Estimated by a model fitted to DFT

Q: What does ML-estimated hybrid DFT (HSE06) give for S_C-Fe_Si in 3C-SiC?
A: The pair binding energy (positive means attraction) for Fe_Si^0 + S_C^2+ → (Fe_Si–S_C)^2+ is 0.42 eV.

Q: What does ML-estimated hybrid DFT (HSE06) give for Nb on Al's site next to Y on Al's site in rhombohedral LaAlO3 (R-3c)?
A: The pair binding energy (positive means attraction) for Nb_Al^+ + Y_Al^0 → (Nb_Al–Y_Al)^+ is 0.12 eV.

Q: What does ML-estimated hybrid DFT (HSE06) give for F_O-B_Hf in Hf1 O2 (Pca2_1, no. 29)?
A: The pair binding energy (positive means attraction) for B_Hf^+ + F_O^+ → (B_Hf–F_O)^2+ is 0.58 eV.

Task: estimate the ML-estimated hybrid DFT (HSE06) result for Zn_Hf-Zn_Hf in ordered Hf0.5Zr0.5O2 (Pc, no. 7) (ordered alloy).
Answer: pair binding energy (positive means attraction) for Zn_Hf^2- + Zn_Hf^2- → (Zn_Hf–Zn_Hf)^4- -0.39 eV

Task: estimate the ML-predicted hybrid DFT (HSE06) result for Si_Al-Fe_Al in wurtzite AlN (P6_3mc, no. 186).
Answer: pair binding energy (positive means attraction) for Fe_Al^0 + Si_Al^+ → (Fe_Al–Si_Al)^+ 0.04 eV

Task: estimate the surrogate hybrid DFT (HSE06) result for Li_i-Sc_Ga in zinc-blende GaAs (F-43m, no. 216).
Answer: pair binding energy (positive means attraction) for Sc_Ga^0 + Li_i^+ → (Sc_Ga–Li_i)^+ 0.07 eV

Task: estimate the ML-hybrid DFT (HSE06) result for Fe_Al-Fe_Al in α-Al2O3.
Answer: pair binding energy (positive means attraction) for Fe_Al^0 + Fe_Al^+ → (Fe_Al–Fe_Al)^+ 0.25 eV

Task: estimate the ML-predicted hybrid DFT (HSE06) result for V_Sn-Li_Sn in rutile SnO2.
Answer: pair binding energy (positive means attraction) for Li_Sn^- + V_Sn^0 → (Li_Sn–V_Sn)^- 2.09 eV

Task: estimate the surrogate hybrid DFT (HSE06) result for Si on Zn's site next to Te on O's site in wurtzite ZnO (P63mc).
Answer: pair binding energy (positive means attraction) for Si_Zn^2+ + Te_O^0 → (Si_Zn–Te_O)^2+ -0.13 eV

Task: estimate the ML-estimated hybrid DFT (HSE06) result for Si_O-Mg_In in bixbyite In2O3.
Answer: pair binding energy (positive means attraction) for Mg_In^- + Si_O^6+ → (Mg_In–Si_O)^5+ 3.72 eV

Task: estimate the estimated hybrid DFT (HSE06) result for Te_Ge-O_Ge in diamond-cubic Ge (Fd-3m, no. 227).
Answer: pair binding energy (positive means attraction) for EF at the CBM 2.25 eV

Q: What does estimated hybrid DFT (HSE06) give for Ge on Ti's site next to interstitial H in rutile TiO2 (P42/mnm)?
A: The pair binding energy (positive means attraction) for neutral pair from neutral constituents is -0.01 eV.

Task: estimate the estimated hybrid DFT (HSE06) result for Sr_Ga-Ga_O in monoclinic Ga2O3.
Answer: pair binding energy (positive means attraction) for neutral pair from neutral constituents 3.21 eV

Task: estimate the ML-hybrid DFT (HSE06) result for Li_i-Sb_Si in zinc-blende Si0.5Ge0.5 (ordered alloy).
Answer: pair binding energy (positive means attraction) for Sb_Si^+ + Li_i^+ → (Sb_Si–Li_i)^2+ -0.28 eV

Task: estimate the estimated hybrid DFT (HSE06) result for In_Ga-Ag_Ga in wurtzite GaN.
Answer: pair binding energy (positive means attraction) for Ag_Ga^- + In_Ga^0 → (Ag_Ga–In_Ga)^- 0.02 eV

Q: What does ML-predicted hybrid DFT (HSE06) give for substitutional B on the Zn site paired with substitutional Al on the Ga site in IGZO (P2/m, monoclinic) (an ordered alloy)?
A: The pair binding energy (positive means attraction) for Al_Ga^0 + B_Zn^+ → (Al_Ga–B_Zn)^+ is 0.03 eV.